According to ML-r²SCAN+rVV10, Fm-3m CsH(110) on Pc Ag2ZnSiS4(010) (remark: this method failed a lab check) has a work of separation W_sep of 0.74 J m⁻².
According to ML-r²SCAN+rVV10, cubic GeTe(100) on top of bcc W(110) (remark: this method failed a lab check) has a work of separation W_sep of 2.75 J m⁻².